Predictions of a model fitted to DFT for materials that may not exist (not simulated directly):

We ran an ML model of a dielectric-dependent hybrid with spin–orbit coupling on Y0.5Bi0.5Ga0.25Lu0.75O3/AgTa0.25Nb0.75O3 on BaZr0.5Ti0.5O3(001) (remark: this method failed a lab check) and found that its ΔEv (Y0.5Bi0.5Ga0.25Lu0.75O3 relative to AgTa0.25Nb0.75O3) is 0.20 eV. When the BaGe0.25Sn0.75O3/CaZr0.75Ti0.25O3 interface, coherently strained to (001)-oriented BaSn0.5Ti0.5O3 is calculated with an ML model of a dielectric-dependent hybrid with spin–orbit coupling (remark: this method failed a lab check), the ΔEv (BaGe0.25Sn0.75O3 relative to CaZr0.75Ti0.25O3) is -0.08 eV. We ran an ML model of a dielectric-dependent hybrid with spin–orbit coupling on the AgNbO3/K0.5Na0.5Ta0.5Nb0.5O3 interface, coherently strained to (001)-oriented PbTiO3 (remark: this method failed a lab check) and found that its ΔEv (AgNbO3 relative to K0.5Na0.5Ta0.5Nb0.5O3) is 0.84 eV. When the SrTiO3/SrSnO3 interface, coherently strained to (001)-oriented PbHf0.75Ti0.25O3 is calculated with an ML model of a dielectric-dependent hybrid with spin–orbit coupling (remark: this method failed a lab check), the ΔEv (SrTiO3 relative to SrSnO3) is 1.07 eV. When the β-Al0.25In0.25Ga1.5O3/β-Al0.5Ga1.5O3 interface, coherently strained to (010)-oriented β-Al0.75In0.25GaO3 is calculated with an ML model of a dielectric-dependent hybrid with spin–orbit coupling (remark: this method failed a lab check), the ΔEv (β-Al0.25In0.25Ga1.5O3 relative to β-Al0.5Ga1.5O3) is -0.06 eV. We ran an ML model of a dielectric-dependent hybrid with spin–orbit coupling on the PbGeO3/CaSnO3 interface, coherently strained to (001)-oriented Sr0.5Pb0.5ZrO3 (remark: this method failed a lab check) and found that its ΔEv (PbGeO3 relative to CaSnO3) is 1.43 eV. When BaTiO3/NaSbO3 on SrTiO3(001) is calculated with an ML model of a dielectric-dependent hybrid with spin–orbit coupling (remark: this method failed a lab check), the ΔEv (BaTiO3 relative to NaSbO3) is 1.14 eV. We ran an ML model of a dielectric-dependent hybrid with spin–orbit coupling on the SrZr0.75Sn0.25O3/Ba0.5Sr0.5HfO3 interface, coherently strained to (001)-oriented SrTiO3 (remark: this method failed a lab check) and found that its ΔEv (SrZr0.75Sn0.25O3 relative to Ba0.5Sr0.5HfO3) is -0.11 eV.